Estimates, from a fitted model

At 300 K, I2KRb (Fm-3m) has an ML-estimated elastic stiffness constant C44 of 3.03 GPa.